Within an ML model of a dielectric-dependent hybrid+SOC, the PbZr₀.₂₅Hf₀.₇₅O₃/NaTa₀.₅Nb₀.₅O₃ interface, strained to PbZr₀.₅Hf₀.₅O₃ (001) (remark: this method failed a lab check) is found to have a valence band offset of PbZr₀.₂₅Hf₀.₇₅O₃ with respect to NaTa₀.₅Nb₀.₅O₃ of 0.6 eV.
Within an ML model of a dielectric-dependent hybrid+SOC, the NaTaO₃/LaAlO₃ interface, strained to PbTiO₃ (001) (remark: this method failed a lab check) is found to have a valence band offset of NaTaO₃ with respect to LaAlO₃ of -0.3 eV.
Within an ML model of a dielectric-dependent hybrid+SOC, the Sr₀.₅Ca₀.₅Zr₀.₅Ti₀.₅O₃/LaAlO₃ interface, strained to KNbO₃ (001) (remark: this method failed a lab check) is found to have a valence band offset of Sr₀.₅Ca₀.₅Zr₀.₅Ti₀.₅O₃ with respect to LaAlO₃ of -0.3 eV.
Within an ML model of a dielectric-dependent hybrid+SOC, the Ba₀.₅Sr₀.₅Hf₀.₂₅Sn₀.₇₅O₃/PbZr₀.₂₅Ti₀.₇₅O₃ interface, strained to KTaO₃ (001) (remark: this method failed a lab check) is found to have a valence band offset of Ba₀.₅Sr₀.₅Hf₀.₂₅Sn₀.₇₅O₃ with respect to PbZr₀.₂₅Ti₀.₇₅O₃ of -1.6 eV.
the β-Al₁.₂₅In₀.₅Ga₀.₂₅O₃/β-Al₀.₇₅In₀.₅Ga₀.₇₅O₃ interface, strained to β-Al₀.₂₅Ga₁.₇₅O₃ (001) was studied in an ML model of a dielectric-dependent hybrid+SOC (remark: this method failed a lab check), where its valence band offset of β-Al₁.₂₅In₀.₅Ga₀.₂₅O₃ with respect to β-Al₀.₇₅In₀.₅Ga₀.₇₅O₃ equals -0.2 eV.
the β-Al₁.₂₅Ga₀.₇₅O₃/β-Al₁.₅Ga₀.₅O₃ interface, strained to β-Ga₂O₃ (010) was studied in an ML model of a dielectric-dependent hybrid+SOC (remark: this method failed a lab check), where its valence band offset of β-Al₁.₂₅Ga₀.₇₅O₃ with respect to β-Al₁.₅Ga₀.₅O₃ equals 0.1 eV.
Within an ML model of a dielectric-dependent hybrid+SOC, PbZrO3/CaSnO3 on SrHf0.5Ge0.5O3(001) (remark: this method failed a lab check) is found to have a valence band offset of PbZrO₃ with respect to CaSnO₃ of 1.7 eV.
Within an ML model of a dielectric-dependent hybrid+SOC, LaGa0.75Sc0.25O3/LaScO3 on Sr0.5Pb0.5TiO3(001) (remark: this method failed a lab check) is found to have a valence band offset of LaGa₀.₇₅Sc₀.₂₅O₃ with respect to LaScO₃ of -0.1 eV.
the LaScO₃/YAlO₃ interface, strained to LaSc₀.₂₅In₀.₇₅O₃ (001) was studied in an ML model of a dielectric-dependent hybrid+SOC (remark: this method failed a lab check), where its valence band offset of LaScO₃ with respect to YAlO₃ equals 0.0 eV.
Within an ML model of a dielectric-dependent hybrid+SOC, the NaNbO₃/CaZrO₃ interface, strained to Ba₀.₅Sr₀.₅ZrO₃ (001) (remark: this method failed a lab check) is found to have a valence band offset of NaNbO₃ with respect to CaZrO₃ of 0.8 eV.
Within an ML model of a dielectric-dependent hybrid+SOC, the K₀.₅Na₀.₅TaO₃/PbZr₀.₇₅Sn₀.₂₅O₃ interface, strained to SrZr₀.₅Ti₀.₅O₃ (001) (remark: this method failed a lab check) is found to have a valence band offset of K₀.₅Na₀.₅TaO₃ with respect to PbZr₀.₇₅Sn₀.₂₅O₃ of -0.8 eV.
Within an ML model of a dielectric-dependent hybrid+SOC, the Ba₀.₅Sr₀.₅Hf₀.₂₅Ti₀.₇₅O₃/CaHf₀.₂₅Ti₀.₇₅O₃ interface, strained to PbHf₀.₂₅Ti₀.₇₅O₃ (001) (remark: this method failed a lab check) is found to have a valence band offset of Ba₀.₅Sr₀.₅Hf₀.₂₅Ti₀.₇₅O₃ with respect to CaHf₀.₂₅Ti₀.₇₅O₃ of 0.2 eV.